Rough figures, taken from calculations and perturbed at random

monoclinic hafnia, (Si_Hf + F_O) complex / approximate HSE06 hybrid DFT / (+/0) level relative to the valence band maximum 4.63 eV